Machine-learning estimates, not calculations

{"formula": "o-HfO2", "sg": "Pca21", "case": "phosphorus atom occupying an oxygen site next to interstitial beryllium", "xc": "surrogate HSE06", "binding energy (attraction positive) for P_O(-1) + Be_i(+2) → P_O–Be_i(+1) [eV]": 1.07}